compound & method & remark & estimated Tauc optical gap [eV] \\
\hline
a-(In$_2$O$_3$)$_{0.399}$(SiO$_2$)$_{0.601}$ & ML-r2SCAN with HSE06's shift & a learned potential made the glass; this method failed a lab check & 3.3 \\
a-(Al$_2$O$_3$)$_{0.583}$(SiO$_2$)$_{0.333}$(Ga$_2$O$_3$)$_{0.083}$ & ML-r2SCAN with HSE06's shift & a learned potential made the glass; this method failed a lab check & 5.2 \\
amorphous Si56Zr26Y18 oxynitride with 35% N & ML-r2SCAN with HSE06's shift & a learned potential made the glass; this method failed a lab check & 4.0 \\
a-(B$_2$O$_3$)$_{0.77}$(TiO$_2$)$_{0.23}$ & ML-r2SCAN with HSE06's shift & a learned potential made the glass; this method failed a lab check & 5.0 \\
a-Zr$_{17}$Ge$_{14}$Te$_{56}$S$_{13}$ (at.%) & ML-r2SCAN with HSE06's shift & a learned potential made the glass; this method failed a lab check & 0.8 \\
a-(ZnO)$_{0.889}$(Al$_2$O$_3$)$_{0.094}$(B$_2$O$_3$)$_{0.017}$ & ML-r2SCAN with HSE06's shift & a learned potential made the glass; this method failed a lab check & 2.6 \\
a-(SiO$_2$)$_{0.41}$(BaO)$_{0.34}$(ZrO$_2$)$_{0.25}$ & ML-r2SCAN with HSE06's shift & a learned potential made the glass; this method failed a lab check & 5.7 \\
a-Al$_{0.52}$Si$_{0.48}$O$_{1.12}$N$_{0.41}$ & ML-r2SCAN with HSE06's shift & a learned potential made the glass; this method failed a lab check & 5.4 \\
a-Hf$_{0.79}$Si$_{0.21}$O$_{1.04}$N$_{0.64}$ & ML-r2SCAN with HSE06's shift & a learned potential made the glass; this method failed a lab check & 3.7 \\
a-(Ga$_2$O$_3$)$_{0.553}$(Nb$_2$O$_5$)$_{0.202}$(WO$_3$)$_{0.246}$ & ML-r2SCAN with HSE06's shift & a learned potential made the glass; this method failed a lab check & 4.3 \\
a-(SnO$_2$)$_{0.864}$(Al$_2$O$_3$)$_{0.136}$ & ML-r2SCAN with HSE06's shift & a learned potential made the glass; this method failed a lab check & 2.6 \\
a-(SiO$_2$)$_{0.734}$(Y$_2$O$_3$)$_{0.222}$(Al$_2$O$_3$)$_{0.044}$ & ML-r2SCAN with HSE06's shift & a learned potential made the glass; this method failed a lab check & 6.5 \\
a-Hf$_{0.64}$Al$_{0.21}$Si$_{0.15}$O$_{0.5}$N$_{0.93}$ & ML-r2SCAN with HSE06's shift & a learned potential made the glass; this method failed a lab check & 3.4 \\
a-(Al$_2$O$_3$)$_{0.84}$(ZrO$_2$)$_{0.113}$(Ta$_2$O$_5$)$_{0.047}$ & ML-r2SCAN with HSE06's shift & a learned potential made the glass; this method failed a lab check & 5.4 \\
amorphous Ta73Mg14Al13 oxide & ML-r2SCAN with HSE06's shift & a learned potential made the glass; this method failed a lab check & 4.8 \\
a-(B$_2$O$_3$)$_{0.38}$(Na$_2$O)$_{0.273}$(SiO$_2$)$_{0.281}$(ZnO)$_{0.066}$ & ML-r2SCAN with HSE06's shift & a learned potential made the glass; this method failed a lab check & 6.0 \\
a-Si$_{0.59}$B$_{0.29}$Al$_{0.06}$Zr$_{0.06}$O$_{1.42}$N$_{0.27}$ & ML-r2SCAN with HSE06's shift & a learned potential made the glass; this method failed a lab check & 5.1 \\
a-(ZrO$_2$)$_{0.726}$(Al$_2$O$_3$)$_{0.274}$ & ML-r2SCAN with HSE06's shift & a learned potential made the glass; this method failed a lab check & 5.3 \\
a-(ZrO$_2$)$_{0.57}$(HfO$_2$)$_{0.3}$(SrO)$_{0.13}$ & ML-r2SCAN with HSE06's shift & a learned potential made the glass; this method failed a lab check & 5.2 \\
a-Mg$_{54}$Ge$_{19}$Si$_{27}$ (at.%) & ML-r2SCAN with HSE06's shift & a learned potential made the glass; this method failed a lab check & 1.8 \\
amorphous Ta61Si29Ni10 oxide & ML-r2SCAN with HSE06's shift & a learned potential made the glass; this method failed a lab check & 4.8 \\
amorphous Si53Ta38Hf9 oxide & ML-r2SCAN with HSE06's shift & a learned potential made the glass; this method failed a lab check & 5.2 \\
amorphous Si71Na29 oxide & ML-r2SCAN with HSE06's shift & a learned potential made the glass; this method failed a lab check & 6.1 \\
amorphous Ag32Zn37S31 & ML-r2SCAN with HSE06's shift & a learned potential made the glass; this method failed a lab check & 1.5 \\